Task: estimate the ML-r2SCAN with HSE06's shift result for amorphous aluminum hafnium zirconium oxynitride (Al0.41Hf0.36Zr0.23O1.638N0.105) (remark: a learned potential made the glass; this method failed a lab check).
Answer: predicted E_Tauc 4.66 eV

Task: estimate the ML-r2SCAN result for CrNbO6Pt (space group #82).
Answer: incompressibility 231 GPa

Task: estimate the ML-r2SCAN result for a-Fe–Ta–B–P (43 at.% Fe, 4 at.% Ta, 20 at.% B and 33 at.% P) (remark: a learned potential made the glass).
Answer: density (d) 6.43 g cm⁻³

Task: estimate the ML-r2SCAN result for Ba3Ca2Cu4Fe6N8Sr (space group #59).
Answer: predicted VBM–CBM gap 0.00 eV

Task: estimate the ML-HSE06 + spin-orbit coupling result for AlP0.6875As0.3125/Ga0.6875Al0.3125P, coherently strained to (001)-oriented Al0.1875Ga0.8125P (remark: this method failed a lab check).
Answer: conduction band offset of Al0.3125Ga0.6875P with respect to AlAs0.3125P0.6875 0.41 eV

Task: estimate the ML model of a learned potential result for a-Si0.67La0.26Mg0.07Ox.
Answer: mass per unit volume 3.44 g cm⁻³

Q: What does ML-HSE06 give for the Cd3Fr6O8Ti (101) surface (space group #129) (from the bulk band edges)?
A: The ionization potential (IP) is 3.74 eV.

Task: estimate the ML-r2SCAN result for C2CuGaTa4 (space group #187).
Answer: rigidity modulus 108 GPa

Task: estimate the ML model of a learned potential result for amorphous La44Si30Y26 oxide.
Answer: mass per unit volume 5.04 g cm⁻³

Q: What does ML-r2SCAN+U give for Cs3Ni2O24P6V (space group #1)?
A: The predicted VBM–CBM gap is 0.26 eV.

Task: estimate the ML-r2SCAN and r2SCAN+rVV10 result for STe4Zn5 (space group #119).
Answer: εs 10.3

Q: What does ML-DD-r2SCANH with spin-orbit coupling give for BaNb2O9Ra3 (space group #165)?
A: The predicted VBM–CBM gap is 5.61 eV.

Task: estimate the ML-HSE06 + spin-orbit coupling result for AlP0.125As0.875/In0.125Al0.625Ga0.25P, coherently strained to (001)-oriented GaAs (remark: this method failed a lab check).
Answer: valence band offset of AlAs0.875P0.125 with respect to In0.125Al0.625Ga0.25P 0.10 eV

Task: estimate the ML-r2SCAN+rVV10 result for Im-3m Nb(110) on Pnma MgB4(101) (remark: this method failed a lab check).
Answer: separation work 3.28 J m-2

Q: What does ML-r2SCAN+U give for Ba3Ir2MnO9 (space group #12)?
A: The rigidity modulus is 62 GPa.

Task: estimate the ML-r2SCAN result for Ru/Si site exchange in Al2CaLaRu4Si2 (space group #63) (charge: 0).
Answer: energy required to interchange two atoms on nearby lattice sites 2.38 eV

Q: What does ML-HSE06 give for Mn5O8Sn (space group #5)?
A: The predicted VBM–CBM gap is 1.27 eV.

Q: What does ML-RPBE give for the KP2PtRb (130) surface (space group #63)?
A: The DFT-RPBE adsorption energy E_ads of H is 0.17 eV.

Task: estimate the ML-HSE06 + spin-orbit coupling result for ZnTe/Al0.75Ga0.25As0.375Sb0.625, coherently strained to (001)-oriented Al0.5Ga0.5P (remark: this method failed a lab check).
Answer: valence band offset of ZnTe with respect to Al0.75Ga0.25As0.375Sb0.625 -0.18 eV

Task: estimate the ML-r2SCAN+rVV10 result for BaLa2O8UY (space group #139).
Answer: incompressibility 136 GPa

Q: What does ML-r2SCAN give for the dilute limit of Si doping in ω-hafnium metal?
A: The heat of solution with respect to the pure elemental solute is -0.58 eV.

Task: estimate the ML-r2SCAN+rVV10 result for B2CaS4 (space group #66) (T = 300 K).
Answer: lattice thermal conductivity κ_pure of isotopically pure material 9.5 W/m·K

Task: estimate the ML-r2SCAN+rVV10 with HSE06 band edges result for Fm-3m Ir(111) on P63mc AlN(11-20), fit 2 (remark: this method failed a lab check).
Answer: barrier height ΦBn 3.21 eV

Q: What does an ML model of the study of adsorption in HSE06+D4 (starting from r2SCAN's structures) give for the Ge4InNaNi30Zn20 (001) surface (space group #12)?
A: The adsorption energy E_ads of CO calculated using HSE06 with the D4 dispersion correction is -1.77 eV.

Q: What does ML-HSE06 give for NiP3O8 (space group P-3)?
A: The high-frequency dielectric constant ε∞ is 2.65.

Task: estimate the ML-r2SCAN result for Mn2V6W (space group #12).
Answer: ωp 4.35 eV

Task: estimate the ML-HSE06 result for Cs3F6N3O9Sb2 (space group #15).
Answer: predicted VBM–CBM gap 4.87 eV

Task: estimate the ML-r2SCAN+rVV10 with HSE06 band edges result for Ibam Ti6Ge5(010) on Fd-3m C(111) (remark: this method failed a lab check).
Answer: barrier height ΦBn 4.23 eV

Task: estimate the ML-r2SCAN+rVV10 result for As4Ga4Ge7SiTe24 (space group #2).
Answer: incompressibility 21.2 GPa

Task: estimate the ML-r2SCAN+rVV10 with HSE06 band edges result for a native Te interstitial in Sb2Te4Zn (space group #82) (remark: further charges may be stable).
Answer: (0/-1) CTL above the VBM 0.62 eV

Q: What does ML-r2SCAN with HSE06 band edges give for a F atom occupying an O lattice site in MgV2O6 (magnesium metavanadate) (space group #12) (remark: further charges may be stable)?
A: The (+1/0) CTL above the VBM is 2.50 eV.

Task: estimate the ML-r2SCAN+U result for the H13Mn3O17P7 (010) surface (space group #1).
Answer: ionization potential (IP) 5.87 eV